Estimates for ideal, clean interfaces

ML-predicted r2SCAN+rVV10 gives the Nb5B6(010) [Cmmm]/BiVO4(010) [C2/c] interface (remark: this method failed a lab check: work of separation) a work of separation (WoS) of 2.51 J m⁻². ML-predicted r2SCAN+rVV10 gives the Cr3Si(100) [Pm-3n]/Mo2N(101) [I41/amd] interface a work of separation (WoS) of 5.46 J m⁻². ML-predicted r2SCAN+rVV10 predicts that the Al(001)/YF3(001) interface (remark: this method failed a lab check: a work of adhesion's change between two substrates) has an interfacial cleavage energy of 0.56 J m⁻². ML-predicted r2SCAN+rVV10 predicts that the MoO2(100) [P42/mnm]/BeSiN2(100) [Pna21] interface (remark: this method failed a lab check: work of separation) has a work of separation (WoS) of 2.13 J m⁻². ML-predicted r2SCAN+rVV10 gives the TmAu(110) [Pm-3m]/Ti3O(0001) [P-31c] interface a work of separation (WoS) of 3.2 J m⁻². ML-predicted r2SCAN+rVV10 gives the PrCd(100) [Pm-3m]/CuBSe2(101) [I-42d] interface (remark: this method failed a lab check: work of separation) a work of separation (WoS) of 2.49 J m⁻². ML-predicted r2SCAN+rVV10 predicts that the Ni3C(10-14) [R-3c]/W2C(010) [Pbcn] interface has a work of separation (WoS) of 5.25 J m⁻². ML-predicted r2SCAN+rVV10 gives the Ti5Si3(10-10) [P63/mcm]/Nb3Sn(110) [Pm-3n] interface a work of separation (WoS) of 5.28 J m⁻².